Machine-learning estimates, not calculations

Within ML-r2SCAN, hafnium migration by the vacancy mechanism in Ag (Fm-3m) (fcc, on Ag's site, paired with a vacancy of Ag) is found to have an energy barrier for diffusion (excluding formation) of 0.77 eV.
Mo_Zr + V_Zr complex carrying total charge -2 in ZrO2 (tetragonal) was studied in surrogate r2SCAN, where its migration barrier equals 3.42 eV.
Within surrogate r2SCAN, Cd_Au–V_Au pair in Au (fcc) is found to have a migration barrier of 0.91 eV.
Co_i with charge +2 in Al2O3 (C2/m) (θ-phase) was studied in ML-estimated r2SCAN, where its diffusion barrier equals 0.47 eV.
Within ML-r2SCAN, La_W bound to a nearest-neighbour W vacancy in W (Im-3m) (bcc) is found to have a migration barrier of 2.31 eV.
W_i carrying total charge +2 in GaAs (zinc-blende) was studied in estimated r2SCAN, where its diffusion barrier equals 1.26 eV.
Within surrogate r2SCAN, the interstitial As atom, q = +1 in SrTiO3 (I4/mcm) (tetragonal) is found to have a migration barrier of 0.98 eV.
Interstitially diffusing W, q = +1 in SnO2 (P42/mnm) (rutile) was studied in ML-predicted r2SCAN, where its rate-limiting migration barrier equals 1.11 eV.
Within estimated r2SCAN, the interstitial N atom [-1] in ZnO (wurtzite) is found to have an activation energy for migration of 1.35 eV.
Within ML-predicted HSE06, diffusing La interstitials in charge state +3 in WS2 (bulk 2H) is found to have a migration enthalpy of 1.5 eV.
Within ML-estimated HSE06, Mn on interstitial sites with charge -1 in silicon is found to have a migration barrier of 0.71 eV.
The +3 state of the Ta interstitial in 4H-SiC was studied in estimated r2SCAN, where its migration barrier equals 2.41 eV.
Within ML-predicted HSE06, mobile interstitial Be with charge +2 in CdTe (F-43m) (zinc-blende) is found to have a migration energy of 0.74 eV.
Within ML-r2SCAN, the +1 state of interstitially diffusing Cr in zinc-blende BAs is found to have a hopping barrier for long-range diffusion of 1.99 eV.
Within ML-estimated r2SCAN, Ti interstitial with charge +1 in diamond is found to have a migration barrier of 2.11 eV.
Within surrogate r2SCAN, interstitially diffusing Cu, q = +2 in YF3 (Pnma) (orthorhombic) is found to have a kinetic barrier to long-range diffusion of 1.56 eV.
Cr_i in the +2 charge state in cuprite Cu2O was studied in ML-r2SCAN, where its migration barrier equals 0.6 eV.
Pt on interstitial sites [0] in SnO (P4/nmm) (tetragonal) was studied in ML-predicted HSE06, where its migration barrier equals 0.92 eV.
Within ML-r2SCAN, the +4 state of Zr interstitial in CaF2 (Fm-3m) (fluorite-type) is found to have a migration barrier of 2.96 eV.
Br_Ti–V_Ti pair in TiSi2 (Fddd) (C54) was studied in ML-r2SCAN, where its migration enthalpy equals 4.08 eV.
Within surrogate r2SCAN, the +2 state of C in interstitial configuration in GaSb (zinc-blende) is found to have a kinetic barrier to long-range diffusion of 0.77 eV.
Interstitial Co atoms in charge state 0 in In2O3 (bixbyite) was studied in ML-predicted r2SCAN, where its rate-limiting migration barrier equals 0.55 eV.
Within ML-predicted HSE06, the +1 state of the interstitial Mo atom in LaAlO3 (R-3c) (rhombohedral) is found to have a kinetic barrier to long-range diffusion of 1.81 eV.
Carbon migration by the interstitial mechanism in BeO (P63mc) (wurtzite, charge 0) was studied in ML-r2SCAN, where its migration barrier equals 2.07 eV.